Values estimated by a neural network for real and hypothetical materials

With ML-r²SCAN+rVV10 with HSE06 band edges, we obtain for Fm-3m SrSe(100) on P-42m AgIn5Se8(001) a valence band lineup (SrSe measured from AgIn5Se8) of 0.60 eV.
With ML-r²SCAN+rVV10 with HSE06 band edges, we obtain for the BiGaO3(100)/Ca4As2O(001) interface a valence band lineup (BiGaO3 measured from Ca4As2O) of -2.28 eV.